Q: What does ML-DFT-r2SCAN give for β-YF3-type lutetium fluoride?
A: The strongest IR peak position is 283 cm^-1.

Q: What does ML-r2SCAN+rVV10 and r2SCAN give for HgZnSe2 in I-42d?
A: The strongest IR peak position is 182 cm^-1.

Task: estimate the ML-DFT-r2SCAN result for Y4MoSi2O9F6 in Cmcm.
Answer: strongest IR peak position 785 cm^-1

Q: What does ML-DFT-r2SCAN give for AlRb3S3 in C2/m, monoclinic?
A: The strongest IR peak position is 431 cm^-1.

Task: estimate the ML-DFT-r2SCAN result for Ga2SrF8 in F-43m, cubic.
Answer: strongest IR peak position 522 cm^-1

Q: What does ML-r2SCAN+U and HSE06 give for AlSb3P6O24 in R3, rhombohedral?
A: The strongest IR peak position is 1025 cm^-1.

Task: estimate the ML-r2SCAN+rVV10 and r2SCAN result for MgBa2AsP in Cmc2_1, orthorhombic.
Answer: strongest IR peak position 224 cm^-1

Q: What does ML-r2SCAN+U and HSE06 give for CrZnBaF7 in P2_1/c, monoclinic?
A: The strongest IR peak position is 506 cm^-1.

Q: What does ML-DFT-r2SCAN give for CuYS2 in P2_1/c, monoclinic?
A: The strongest IR peak position is 210 cm^-1.

Q: What does ML-r2SCAN and HSE06 give for NbOF3 in Cmcm?
A: The strongest IR peak position is 387 cm^-1.

Task: estimate the ML-DFT-r2SCAN result for MgCaSi2As4 in I-4.
Answer: strongest IR peak position 371 cm^-1

Task: estimate the ML-DFT-r2SCAN result for Hf2SiGeO8 in P1, triclinic.
Answer: strongest IR peak position 749 cm^-1

Task: estimate the ML-r2SCAN+rVV10 and r2SCAN result for C6F8BRbN4 in Cmc21.
Answer: strongest IR peak position 1535 cm^-1

Q: What does ML-DFT-r2SCAN give for Nb2Ca9Ba21O35 in P-1, triclinic?
A: The strongest IR peak position is 224 cm^-1.

Q: What does ML-r2SCAN+U and HSE06 give for WMnLa2O6 in P2_1/c, monoclinic?
A: The strongest IR peak position is 375 cm^-1.

Q: What does ML-DFT-r2SCAN give for GaHgAgS3 in Cm, monoclinic?
A: The strongest IR peak position is 285 cm^-1.